Task: estimate the ML-r2SCAN result for CaGaIn3 [I4mm].
Answer: resistivity times mean free path along worst axis 58 ×10⁻¹⁶ Ω m²

Task: estimate the ML-r2SCAN result for intermetallic ScPtAl3 [P-3m1, no. 164].
Answer: resistivity times mean free path along worst axis 17.4 ×10⁻¹⁶ Ω m²